Formula	Space group	Case	Method	Remark	Result
Mg12Bi3NbO28	C2/m	(30-1) surface	ML-DFT-r2SCAN	-	E_vac − E_VBM 6.13 eV
ThKCsF6	#3	-	ML-DFT-r2SCAN	-	effective mass (holes) 17.1 m0
Ta12Al3Si2Ge2	P-6m2	-	ML-DFT-r2SCAN	-	formation enthalpy -0.39 eV per atom
In0.625Al0.25Ga0.125As/AlP0.375As0.625 heterojunction grown on GaAs(001)	-	-	ML-HSE06 with spin–orbit coupling	this method failed a lab check	conduction band discontinuity ΔEc (positive if higher in AlAs0.625P0.375) 0.16 eV
amorphous barium-carbon-hydrogen (77 at.% Ba, 6 at.% C and 17 at.% H, ρ = 1.835 g/cm³)	-	-	ML-r2SCAN+rVV10	a learned potential made the glass	formation energy E_f -0.22 eV per atom
amorphous Al50Hf27Mg18Si5 oxide	-	-	ML-r2SCAN+rVV10	a learned potential made the glass	formation energy E_f -3.32 eV per atom
amorphous germanium-silicon-selenium (29 at.% Ge, 8 at.% Si and 63 at.% Se)	-	-	ML-r2SCAN+D3	a learned potential made the glass	energy of formation -0.23 eV per atom
Ti2BaF6	#162	-	ML-r2SCAN+U	-	G 15.8 GPa
hafnium metal	#194	dilute Ag dopant	ML-DFT-r2SCAN	-	heat of solution with respect to the pure elemental solute 0.45 eV
Fm-3m Co2MnSi(211) contact on R-3m LaCuO2(11-20)	-	-	ML-r2SCAN+rVV10 with HSE06 band edges	this method failed a lab check	barrier height ΦBn 1.37 eV
gadolinium orthoaluminate	#4	-	ML-DFT-HSE06	-	electronic part of the relative permittivity (εel) 3.46
La3AsO7	C2/c	-	ML-DFT-r2SCAN	-	effective mass (holes) 3.2 m0
NaLi3Pt2O4	P-1	-	ML-DFT-HSE06	-	predicted band gap 2.72 eV
Im-3m Ta(100) on R-3m SrCN2(11-20)	-	-	ML-r2SCAN+rVV10 with HSE06 band edges	this method failed a lab check	barrier height ΦBn 1.03 eV
Ca2SO3	#14	N incorporated on the S sublattice	ML-r2SCAN with HSE06 band edges	further charges may be stable	(0/-) CTL above the VBM 1.83 eV
MoTl3F6	#87	-	ML-DFT-r2SCAN	-	average electron effective mass 0.57 m0